Estimates, from a fitted model

For each compound: ML-estimated band gap [electronvolts]; ML-estimated melting point T_m [K]; ML-estimated Debye characteristic temperature [K]; ML-estimated thermal conductivity [W/(m K)]; ML-estimated hardness [HV]
ordered Cs3ZnI0.5Br5.5 3.91, 764, 112, 0.366, 61
rubidium barium telluride (RbBa2Te3) 2.22, 1424, 143, 1.32, 90
lanthanum ytterbium rhodium oxide (La2YbRhO6) 2.16, 2274, 368, 2.70, 900
cesium neodymium aluminum phosphide (Cs6NdAl2P5) 1.44, 1108, 157, 0.62, 200
Bi3SnSe3F5 1.46, 874, 187, 0.75, 150
As0.95P0.05 0.70, 791, 245, 3.98, 190
yttrium bismuth sulfide (Y1.2Bi0.8S3) 1.35, 1502, 256, 0.92, 250
K2PtI5.9Br0.1 1.34, 716, 115, 0.60, 67
Rb2Bi2Se2.25Te0.75O9F2 3.48, 948, 230, 0.74, 200
strontium lithium vanadium oxide (SrLiVO4) 3.55, 1505, 422, 2.71, 450
La2Ge2Te7 0.40, 1132, 168, 0.67, 190
Tl2Ni2.4Pt0.6Se4 0.54, 1021, 164, 1.23, 160
Cu0.03Li0.97SbS2 1.35, 863, 249, 1.44, 120
Ni1.6Mg0.4GeO4 3.86, 1953, 595, 5.6, 1000
MnHO4 (space group Pnma) 2.01, 422, 282, 3.19, 190
sodium neodymium chloride (Na3NdCl6) 6.03, 846, 229, 0.99, 78
magnesium beryllium zinc telluride (Mg0.2Be0.8Zn3Te4) 2.58, 1365, 237, 4.68, 200
strontium titanium iron oxide (Sr0.98TiFe0.02O3) 2.98, 2263, 523, 8.7, 900
CdMoS4 2.12, 1086, 210, 2.21, 200
CuI0.9Cl0.1 (space group F-43m) 2.91, 839, 166, 0.90, 90
In3As2.63P0.37 0.47, 1146, 248, 10.3, 390
AsGeRu 0.57, 1405, 376, 6.3, 900
thallium cobalt oxide (TlCoO3) 1.04, 1321, 332, 5.2, 800
BaAgPS3.88Se0.12 3.14, 1151, 222, 0.67, 190